A fitted model's guesses for real and hypothetical materials (not first-principles results):

Task: estimate the ML-r²SCAN result for tetragonal Cs3OsF7 (No. 127).
Answer: energy distance to the next-lowest conduction band with the same spin orientation 0.01 eV